Within ML-r2SCAN with HSE06 band edges, Mg vacancy in Ag2MgCS4 in Pmn21 (remark: further charges may be stable) is found to have an acceptor ionization energy (−1/0) of 0.45 eV.

A N-on-O substitution (N_O) in BaO6PdTe in P312 was studied in ML-DD-RSH-CAM (remark: further charges may be stable), where its (0/+1) donor level above the valence band equals 0.98 eV.

amorphous Ni74Hf20Ca6 was studied in ML-r2SCAN (remark: a learned potential made the glass; the modulus is about 15% above a fully relaxed glass's), where its elastic modulus equals 103 GPa.

the cobalt(0001)–4H-type silicon carbide (11−20) interface was studied in ML-r2SCAN+rVV10 with HSE06 band edges, where its n-type barrier height equals 1.49 eV.

Within ML-r2SCAN, Ge3N4Y2 in P-4m2 is found to have an elastic shear modulus of 68 GPa.

WGe2 on 6H-SiC(0001) was studied in ML-r2SCAN with HSE06 band edges (remark: this method failed a lab check), where its n-type barrier height equals 1.25 eV.

Within ML-r2SCAN, a neutral Ir vacancy in IrAu2Pt2 in I4/mmm (Ir-rich) is found to have an E_f of 0.63 eV.

A S vacancy defect (v_S) in CoRbRhS3 in P21/m (in the growth that favours it most) was studied in ML-r2SCAN+rVV10 with HSE06 band edges (remark: further charges may be stable), where its formation energy with the Fermi level at midgap equals 1.60 eV.

Within ML-PBEsol, the (210) surface of TiAu in Pm-3m is found to have a workfunction of 4.15 eV.

B2BeO4 in C2 was studied in ML-r2SCAN, quasi-harmonic to first order, where its direction-averaged linear expansion coefficient αL(300 K) computed with the r2SCAN functional equals 3.8 ppm/K.

Within ML-r2SCAN+rVV10, IKO6Sr2 in P21/c is found to have a lattice contribution to the thermal conductivity at 300 K (directional average, single isotope per element, r2SCAN + BTE) of 1.80 W/m·K.

Within ML-r2SCAN+rVV10, In31O32RuTe16 in Cm is found to have a bulk modulus B of 46.6 GPa.

Within ML-r2SCAN+rVV10, C16H6F4N4 in P21/c is found to have a me* of 4.8 mₑ.

ordered Ba0.5Sr0.5PtO3 in P-1 was studied in ML-r2SCAN, where its bulk modulus B equals 85 GPa.

Within ML-r2SCAN+U, Cd2Cr2O5 in Ima2 is found to have an estimated band gap of 0.75 eV.

Within ML-RPBE, double perovskite Ba2ErO6Sb (210) is found to have a RPBE-calculated chlorine adsorption energy ΔE_Cl* of -0.82 eV.

Within ML-r2SCAN+rVV10 with HSE06 band edges, R-3c Ti2O3(11-20) on I4/mmm Sr4P2O(001) (remark: this method failed a lab check) is found to have an n-type barrier height of 0.45 eV.

Within ML-r2SCAN+rVV10, CdGe7Te8 in R3m is found to have an estimated band gap of 0.58 eV.

Within ML-r2SCAN, Hf2NTm (10-10) in P63/mmc is found to have a r2SCAN-calculated hydrogen adsorption energy ΔE_H of -1.36 eV.

Within ML-r2SCAN, AuP3Se2 (110) in I4/mmm is found to have a workfunction of 4.91 eV.

monolayer WS2 on TiN(100) was studied in ML-r2SCAN+rVV10, where its work of adhesion W_adh for rigid separation equals 0.66 J m⁻².

Within ML-r2SCAN+U, Er(OH)Se in P21/m (remark: 4f levels left out) is found to have an estimated band gap of 2.68 eV.

Within ML-r2SCAN with HSE06 band edges, Mg on Sb's site in BeSb2 in C2/c (in the growth that favours it most) (remark: further charges may be stable) is found to have a formation energy with the Fermi level at midgap of 2.06 eV.

BaCa2Na6O6 in R-3 was studied in ML-PBEsol, where its elastic shear modulus equals 35.5 GPa.